ML estimates for possibly hypothetical materials

[ML-r2SCAN] VMnNiSi (F-43m): plasma energy ħω_p = 1.41 eV
[ML-r2SCAN] RbAc3Hf3Cu3Pt29 (I-4m2): plasma energy ħω_p = 2.86 eV
[ML-r2SCAN] VZnCoGa (P-43m): plasma energy ħω_p = 2.84 eV
[ML-r2SCAN] HfTa5W6 (Immm): plasma energy ħω_p = 7.00 eV
[ML-r2SCAN] Ti15AlCu7SiB14 (P1): plasma energy ħω_p = 2.32 eV
[ML-r2SCAN] TaWNi2B2 (Pmn21): plasma energy ħω_p = 3.22 eV
[ML-r2SCAN] Sr2Ni4GeBi3 (P-4m2): plasma energy ħω_p = 3.92 eV
[ML-r2SCAN] NdAu2Si2 (I4/mmm): plasma energy ħω_p = 5.08 eV
[ML-r2SCAN] La2Ag4Sb3As (P-4m2): plasma energy ħω_p = 3.92 eV
[ML-r2SCAN] CuAg2Zn6 (C2/m): plasma energy ħω_p = 8.08 eV
[ML-r2SCAN] Co6Ge3Pd2Rh4 (Imm2): plasma energy ħω_p = 3.83 eV
[ML-r2SCAN] Ba5ZnY2 (P-4): plasma energy ħω_p = 1.20 eV
[ML-r²SCAN, from the Fermi surface] BaLaIn4Pd6 (P6/mmm): average Drude plasma frequency = 4.29 eV
[ML-r2SCAN] K2YIn5Ga2Ag5 (Pnma): plasma energy ħω_p = 3.16 eV
[ML-r2SCAN] BaY3Al6Sn2Rh2 (P4/mmm): plasma energy ħω_p = 3.11 eV
[ML-r2SCAN] RhPd4Pt5 (P4/mmm): plasma energy ħω_p = 6.41 eV